- zirconium copper bromide ZrCuBr₂ (space group P6₃/mmc, no. 194), substitutional Se on the Br site: ML-r2SCAN with HSE06 band edges (remark: further charges may be stable) trap depth Ec − Et (+1/0) 0.9 eV
- yttrium tin nitride YSn₃N₅ (space group P2₁2₁2₁, no. 19), Sn interstitial: ML-DD-RSH-CAM (remark: further charges may be stable) trap depth Ec − Et (+1/0) 0.0 eV
- carborundum (SiC) (space group P6₃mc, no. 186), substitutional Co on the Si site: ML-r2SCAN with HSE06 band edges (remark: further charges may be stable) trap depth Ec − Et (+1/0) 1.9 eV
- CdInPS (space group R3m, no. 160), substitutional O on the P site: ML-DFT-HSE06 (remark: further charges may be stable) trap depth Ec − Et (+1/0) 0.1 eV